ML estimates for real and hypothetical materials (not calculations).

When trigonal Mg₇B [P3̄m1] is calculated with ML-r²SCAN, the absorption of a small sphere in water (700 to 1350 nm) is 1.66 μm²/μm³.
When monoclinic CsSm(CO₃)₂ [C2/c] is calculated with ML-r²SCAN shifted to the HSE06 gap, the Abbe number is 58.6.
We ran ML-r²SCAN+rVV10 shifted to the HSE06 gap on hexagonal NaTa₄Co₅TeAs₆ [P6₃mc] and found that its refractive index at 589 nm is 4.68.
We ran ML-r²SCAN+rVV10 with HSE06 band edges on C2/c Ta2O5(110) on C2/m Ga2O3(100) and found that its conduction offset (film less substrate) is 1.14 eV.
We ran ML-r²SCAN+rVV10 on rhombohedral U₁₀Se₅S₁₄ [R3] and found that its density is 7.88 g/cm³.
We ran ML-r²SCAN+rVV10 on tetragonal PZT 50/50 (110) [perovskite (100)] with a cubic hafnium oxide (110) overlayer and found that its interface dipole is -0.15 eV.
We ran ML-r²SCAN on Li4P2O7 [P-1] and found that its vibrational free energy (100 K) is 93.8 meV/atom.
When amorphous Al60Hf36Si4 oxide is calculated with ML-r²SCAN with HSE06's shift (remark: a learned potential made the glass; this method failed a lab check), the refractive index at 633 nm is 1.843.
We ran ML-r²SCAN on orthorhombic Ag₂MgSiSe₄ [Cmmm] and found that its highest phonon frequency is 446 cm-1.
When tetragonal chromic anhydride [P4/nmm] is calculated with ML-HSE06, the estimated least direct gap with spin-orbit coupling is 2.24 eV.
We ran ML-r²SCAN + SOC on orthorhombic YNb₂P₅O₁₈ [Pmc2₁] and found that its conduction spin splitting is 0.1 meV.
When tetragonal CaAs₃S₄ [I4/mmm] is calculated with ML-r²SCAN+rVV10, the elastic constant (C12) is 33 GPa.